Estimates, from a fitted model

Working with NdInSe2O? Remember its ML-estimated shear modulus is 29.7 GPa. The ML-estimated shear modulus G of Er2AlP3 is generally given as 47.7 GPa.